Machine-learning estimates, not calculations

4H-SiC, diffusion of the Au_C-V_C complex, q = +1 | estimated DFT-HSE06 | migration barrier: 4.06 eV
polar orthorhombic HfO2, diffusion of the Cd_Hf-V_Hf complex, q = -6 | ML-estimated DFT-HSE06 | migration barrier: 2.42 eV